Estimates, from a fitted model

For each compound: ML-estimated formation enthalpy [eV per atom]; ML-estimated modulus of compression [gigapascals]; ML-estimated atomic volume [Å³]
YbAl: -0.41, 52, 24
LaB3H12 (Fm-3c): -0.23, 21.5, 11.3
Gd6HgO10: -3.41, 136, 15.0
BrCl5: -0.14, 6.7, 29
Cs2SnCl4.52Br1.48: -1.72, 10.3, 32
H17C12N11: 0.10, 9.3, 9.6
Tl2Se3 (dithallium triselenide): -0.23, 22.2, 28
BaCl2O6: -0.89, 26.7, 16.2
Bi3Pt2: -0.29, 101, 24
RbSnCl2.36Br0.64 (Pm-3m): -1.51, 20.1, 34
Sm2Hf2O7: -3.84, 175, 13.5
CuSi: -0.04, 119, 14.0
Cs2BeBr4: -1.83, 12.5, 36
LuBr3: -2.12, 17.7, 33
Cs2NaScBr6: -2.08, 17.3, 34
Sm2Ge2O7 (samarium digermanate): -2.91, 139, 13.2